Machine-learning estimates, not calculations

We ran ML-HSE06 on migration of interstitial boron in GeO2 (space group P3121) (α-quartz, charge +1) and found that its migration enthalpy is 1.72 eV.

When interstitially diffusing Mo in the +2 charge state in SiC (space group F-43m) (3C) is calculated with ML-estimated r2SCAN, the migration barrier is 2.58 eV.